Q: What does ML-r²SCAN+rVV10 give for Sc$_{6}$CoBi$_{2}$(001) (space group P-6)?
A: The work function is 3.17 eV.

Q: What does ML-DFT-HSE06 give for the (102) surface of BaY2ZnS5 (space group I4/mcm) (from the bulk band edges)?
A: The ionization potential is 5.67 eV.

Q: What does ML-DFT-r2SCAN give for a-As$_{28}$Se$_{67}$S$_{5}$ (at.%) (remark: a learned potential made the glass)?
A: The static dielectric constant is 10.0.

Task: estimate the ML-DFT-r2SCAN result for Lu$_{30}$Al$_{2}$In$_{3}$Co$_{10}$ (space group F222).
Answer: plasma frequency 1.31 eV

Q: What does ML-HSE06 + SOC give for GaAs/Al0.375Ga0.625As0.25P0.75 on GaP(001) (remark: this method failed a lab check)?
A: The electron barrier from the first layer into the second is -0.14 eV.

Task: estimate the ML-r²SCAN+rVV10 with HSE06 band edges result for silicon carbide (111)B [F-43m]/cubic hafnium oxide (111).
Answer: valence offset (film less substrate) 1.89 eV

Task: estimate the ML-DFT-r2SCAN result for Li$_{2}$DyCrTc$_{4}$GeO$_{14}$ (space group P2).
Answer: static dielectric constant 21.3

Q: What does ML-r²SCAN+rVV10 give for C$_{8}$H$_{5}$CoKO$_{5}$ (space group C2/c)?
A: The mean electron effective mass is 16.0 electron masses.

Task: estimate the ML-DFT-r2SCAN result for LaOs$_{2}$ on top of zinc oxide (000-1).
Answer: interface energy -4.34 J/m²

Q: What does ML-DFT-r2SCAN give for Ta$_{11}$Ru(123) (space group Immm)?
A: The surface energy is 2.67 J/m².

Q: What does ML-r²SCAN+rVV10 give for single-layer WSSe (S side down) in contact with molybdenum(111)?
A: The unrelaxed work of separation is 1.84 J/m².

Task: estimate the ML-DFT-r2SCAN result for a-(TiO$_{2}$)$_{0.601}$(SiO$_{2}$)$_{0.243}$(Al$_{2}$O$_{3}$)$_{0.087}$(Sc$_{2}$O$_{3}$)$_{0.069}$ (remark: a learned potential made the glass).
Answer: formation energy -3.03 eV/atom